Machine-learning estimates, not calculations

With ML-predicted r2SCAN meta-GGA, we obtain for migration of the S_O–v_O pair in alumina (C2/m, monoclinic) (θ-phase, doubly negative) a migration barrier of 4.63 eV.